Estimated by a model fitted to DFT

Crystal & Space group & Case & Functional & Migration barrier [eV] \\
\hline
HfO2 & P21/c & Y migration by the interstitial mechanism, monoclinic, charge +3 & surrogate r2SCAN & 2.32 \\